MgPd (Cmcm, No. 63), (131) surface by an ML model of the study of adsorption in HSE06 (starting from r²SCAN+rVV10's structures) => HSE06 adsorption energy of H -0.4 eV